Estimates for ideal, clean interfaces

{"compound": "Pm-3n Nb3Ge(100) on Pm-3m TiRe(100)", "method": "ML-predicted r2SCAN+rVV10", "work of separation [J/m²]": 5.8}
{"compound": "Pbcn FeAl3Si2(001) on Im-3m Li(100)", "method": "ML-predicted r2SCAN+rVV10", "work of separation [J/m²]": 2.1}
{"compound": "cubic YPt₃ (111) on cubic LaB₆ (111)", "method": "ML-predicted r2SCAN+rVV10", "work of separation [J/m²]": 3.9}
{"compound": "cubic TiN (100) on orthorhombic LaRh (010)", "method": "ML-predicted r2SCAN+rVV10", "work of separation [J/m²]": 1.2}